Sc₂Si₂Bi (Cmmm)
functional: ML-r2SCAN+rVV10
reflectance (550 nm): 52 %

SrLa₆Zn₂ (C2/m)
functional: ML-r²SCAN
reflectance (550 nm): 67 %

RuZnSi₂ (Cm)
functional: ML-r²SCAN
reflectance (550 nm): 46 %

Mg2NiAu5 (Pbam)
functional: ML-r²SCAN
reflectance (550 nm): 66 %

MgAuSb (F-43m)
functional: ML-r²SCAN
reflectance (550 nm): 43 %

ZrNbNi (P21/m)
functional: ML-r²SCAN
reflectance (550 nm): 59 %

Ir₆AuSn (P4/mmm)
functional: ML-r²SCAN
reflectance (550 nm): 67 %

Al₁₆GaAgPd₂Pt₃ (P4/mmm)
functional: ML-r²SCAN
reflectance (550 nm): 45 %

Ba2GaSn3 (Amm2)
functional: ML-r²SCAN
reflectance (550 nm): 45 %

Hf2Sc4P3Se3 (P3)
functional: ML-r2SCAN+rVV10
reflectance (550 nm): 30 %

Sc2Pd3GaSi4 (P-4m2)
functional: ML-r²SCAN
reflectance (550 nm): 51 %

Ac₅W₄Zr (P4/mmm)
functional: ML-r²SCAN
reflectance (550 nm): 54 %

PtAu₅Zn₄ (C2/m)
functional: ML-r²SCAN
reflectance (550 nm): 68 %

NbRh₂Pt (P4/mmm)
functional: ML-r²SCAN
reflectance (550 nm): 65 %

Cu₁₂ZnSc₃ (P4/mmm)
functional: ML-r²SCAN
reflectance (550 nm): 52 %

AlRu2 (P6/mmm)
functional: ML-r²SCAN
reflectance (550 nm): 66 %

ScPdZnIn (F-43m)
functional: ML-r²SCAN
reflectance (550 nm): 46 %

VNi₂Rh₂ (C2/m)
functional: ML-r²SCAN
reflectance (550 nm): 72 %

Ca2CuAl6 (C2/m)
functional: ML-r²SCAN
reflectance (550 nm): 65 %

NdCoIn (P-62m)
functional: ML-r²SCAN
reflectance (550 nm): 55 %

Be₃Fe₃TePt₈ (R-3m)
functional: ML-r²SCAN
reflectance (550 nm): 58 %

CoIn₂Sn (P4mm)
functional: ML-r²SCAN
reflectance (550 nm): 64 %

RhPt₂Cu (P4/mmm)
functional: ML-r²SCAN
reflectance (550 nm): 72 %

Nd₃U₃Cr₂B₉Mo (R3m)
functional: ML-r²SCAN
reflectance (550 nm): 53 %